Output of a DFT surrogate for materials that may not exist.

YTi7V2N4 (Cmcm), neutral vacancy on the vanadium sublattice (v_V), vanadium-rich environment; ML-DFT (r2SCAN); formation energy 2.35 eV
V5MoPWC4 (Cm), neutral vacancy on the vanadium sublattice (v_V), vanadium-rich environment; ML-DFT (r2SCAN); formation energy 2.43 eV
RaNbO3 (Pm-3m), neutral vacancy on the oxygen sublattice (V_O), oxygen-rich environment; ML-DFT (r2SCAN); formation energy 6.91 eV
Li6Mg2Zr3ScAg16 (P-1), neutral vacancy on the scandium sublattice (V_Sc), scandium-rich environment; ML-DFT (r2SCAN); formation energy 2.01 eV
Sr3Ge4P6 (P21/m), neutral Sr vacancy, Sr-rich; ML-DFT (r2SCAN); formation energy 4.40 eV
Ho3MnC2 (P6_3/mmc), neutral vacancy on the carbon sublattice (V_C), carbon-rich environment; ML-DFT (r2SCAN); formation energy 1.32 eV
Zr4Ag5 (I4/mmm), neutral Zr vacancy, Zr-rich; ML-DFT (r2SCAN); formation energy 2.06 eV
titanium sesquisulfide (R-3), neutral vacancy on the sulfur sublattice (V_S), sulfur-rich environment; ML-DFT (r2SCAN); formation energy 3.80 eV
Si4Ir6RuRh (P321), neutral vacancy on the silicon sublattice (V_Si), silicon-rich environment; ML-DFT (r2SCAN); formation energy 3.37 eV
LaLuSi2Se6 (R3), neutral vacancy on the silicon sublattice (V_Si), silicon-rich environment; ML-r2SCAN+rVV10; formation energy 2.18 eV
Sc2Ir2O7 (Pnnm), neutral vacancy on the oxygen sublattice (V_O), oxygen-rich environment; ML-DFT (r2SCAN); formation energy 3.16 eV
nickel(II) selenide (Pmna), neutral vacancy on the selenium sublattice (V_Se), selenium-rich environment; ML-DFT (r2SCAN); formation energy 2.33 eV
In2SiS (I-42d), neutral vacancy on the sulfur sublattice (V_S), sulfur-rich environment; ML-r2SCAN+rVV10; formation energy 2.97 eV
TaTe2 (P63mc), neutral Ta vacancy, Ta-rich; ML-r2SCAN+rVV10; formation energy 2.81 eV
CaO2 (I4/mmm), neutral Ca vacancy, Ca-rich; ML-DFT (r2SCAN); formation energy 8.30 eV
Ca3TiO6 (R-3), neutral Ca vacancy, Ca-rich; ML-DFT (r2SCAN); formation energy 9.13 eV
Al2N3 (C2/m), neutral vacancy on the aluminum sublattice (V_Al), aluminum-rich environment; ML-DFT (r2SCAN); formation energy 7.04 eV
Cu5Nb3O12 (R3), neutral O vacancy, O-rich; ML-DFT (r2SCAN); formation energy 2.45 eV
ZnAlSN (Pmc21), neutral Zn vacancy, Zn-rich; ML-DFT (r2SCAN); formation energy 4.42 eV
CeCr12In9Ag12Po2 (Cmmm), neutral Cr vacancy, Cr-rich; ML-DFT (r2SCAN); formation energy 0.38 eV
Ba3ZnSi4O12 (C2/c), neutral Si vacancy, Si-rich; ML-DFT (r2SCAN); formation energy 12.39 eV
Mg5Be7As8 (P2), neutral vacancy on the magnesium sublattice (V_Mg), magnesium-rich environment; ML-r2SCAN+rVV10; formation energy 1.95 eV
Ca6YN5 (P6_3/mcm), neutral vacancy on the calcium sublattice (V_Ca), calcium-rich environment; ML-DFT (r2SCAN); formation energy 3.85 eV
SrIrO4 (C2/c), neutral Ir vacancy, Ir-rich; ML-DFT (r2SCAN); formation energy 5.72 eV
RhPt4Cu3 (I4/mmm), neutral vacancy on the copper sublattice (V_Cu), copper-rich environment; ML-DFT (r2SCAN); formation energy 1.21 eV
Li2Mn3P9O28 (P-1), neutral vacancy on the phosphorus sublattice (V_P), phosphorus-rich environment; ML-r2SCAN+U; formation energy 9.96 eV
antiperovskite Ho3InN, neutral vacancy on the holmium sublattice (V_Ho), holmium-rich environment; ML-DFT (r2SCAN); formation energy 1.96 eV
LiPb2BaO6 (P1), neutral O vacancy, O-rich; ML-DFT (r2SCAN); formation energy 0.23 eV
Mo36N19 (C2/m), neutral vacancy on the nitrogen sublattice (V_N), nitrogen-rich environment; ML-DFT (r2SCAN); formation energy 0.61 eV
Hg2SiSe4 (I-4), neutral Se vacancy, Se-rich; ML-r2SCANh; formation energy 1.77 eV
V7NiSi16 (Fm-3m), neutral vacancy on the nickel sublattice (v_Ni), nickel-rich environment; ML-DFT (r2SCAN); formation energy 2.22 eV
V2GeP (P6_3/mmc), neutral vacancy on the phosphorus sublattice (v_P), phosphorus-rich environment; ML-DFT (r2SCAN); formation energy 3.32 eV